Surrogate-model predictions

| Crystal | Space group | System | Functional | Remark | Result |
|---|---|---|---|---|---|
| baddeleyite-type HfO₂ | - | Sn on the Hf site neighboring N in an interstitial position | ML-HSE | shallow levels aren't counted | transition level above valence band (+2/+1) 2.04 eV |
| SiC | F-43m | Hf migration by the interstitial mechanism, 3C, charge 0 | estimated HSE | - | migration barrier 1.76 eV |